These calculated values have been blurred a little, so none is exact

crystal; case; functional; remark; double donor level (+2/+1) above Ev [eV]
alpha-aluminum(III) oxide; complex formed by substitutional La on the Al site and substitutional Zn on the Al site; approximate DFT-HSE06; the host may rearrange around La_Al–Zn_Al(+2); 0.31